# ML estimates for real and hypothetical materials (not calculations)

1. Ca2NbVO6 [No. 14]: ML-r2SCAN+U and HSE06 static dielectric constant 28.6
2. TiN (001) deposited on polar orthorhombic hafnia-type ZrO2 (210): ML-r2SCAN+rVV10 with HSE06 band edges φBn 1.27 eV